Estimated by a model fitted to DFT

{"formula": "wurtzite GaN", "sg": "P63mc", "case": "I on N's site next to Li on Ga's site", "xc": "ML-HSE06", "remark": "shallow levels aren't counted", "thermodynamic charge transition level (+2/+1) from the valence band [eV]": 0.34}
{"formula": "wurtzite ZnO", "case": "lithium atom at an interstitial site beside carbon replacing an oxygen atom", "xc": "estimated HSE06", "remark": "shallow levels aren't counted", "ε(+3/+1) referenced to the valence band edge [eV]": 0.4}
{"formula": "4H-SiC", "sg": "P63mc", "case": "Mg at a site normally held by Si as a nearest neighbour of Pd occupying one Si site", "xc": "ML-HSE06", "remark": "shallow levels aren't counted", "transition level above valence band (0/-1) [eV]": 0.8}
{"formula": "InGaZnO4", "sg": "P2/m", "case": "nearest-neighbor pair of substitutional Sr on the Ga sublattice and Li in place of one In atom, an ordered alloy", "xc": "ML-predicted HSE06", "remark": "shallow levels aren't counted", "transition level above valence band (-1/-2) [eV]": 1.36}
{"formula": "hexagonal La2O3", "case": "Na_La-Sr_La pair", "xc": "ML-predicted HSE06", "remark": "shallow levels aren't counted", "thermodynamic -1/-3 level above the valence band [eV]": 1.36}
{"formula": "orthorhombic Si2N2O", "case": "extra, interstitial Cl atom beside P in place of one Si atom", "xc": "surrogate HSE06", "remark": "shallow levels aren't counted", "ε(+1/0) above the valence band maximum [eV]": 1.66}
{"formula": "monoclinic ZrO2", "case": "Si_O-Si_Zr complex", "xc": "surrogate HSE06", "remark": "shallow levels aren't counted", "position of the +2/0 level above the VBM [eV]": 3.25}
{"formula": "ferroelectric orthorhombic HfO2", "case": "substitutional Mg on the Hf site next to a single Cr interstitial", "xc": "ML-HSE06", "remark": "shallow levels aren't counted", "location of ε(-2/-3) above the valence band edge [eV]": 5.42}
{"formula": "β-Ga2O3", "sg": "C2/m", "case": "Mo_Ga substitutional defect as a nearest neighbour of Li at an interstitial site", "xc": "estimated HSE06", "remark": "shallow levels aren't counted", "transition level above valence band (+4/+3) [eV]": 1.05}
{"formula": "wurtzite BeO", "case": "Ga_O-Hf_Be complex", "xc": "ML-predicted HSE06", "remark": "shallow levels aren't counted", "+1/0 charge-state transition energy above the VBM [eV]": 5.29}
{"formula": "θ-Al2O3", "sg": "C2/m", "case": "Hf at an Al site beside Cl replacing an O atom", "xc": "ML-estimated HSE06", "remark": "shallow levels aren't counted", "E(+2/+1) − E_VBM [eV]": 4.71}
{"formula": "quartz-type GeO2", "case": "P_Ge substitution next to Zn replacing a Ge atom", "xc": "estimated HSE06", "remark": "shallow levels aren't counted", "0/-1 charge-state transition energy above the VBM [eV]": 1.92}